Surrogate-model predictions

Within surrogate HSE06, the B$_{Si}$–Lu$_{C}$ pair in 4H-SiC (remark: shallow levels aren't counted) is found to have a transition level above valence band (+1/0) of 1.34 eV.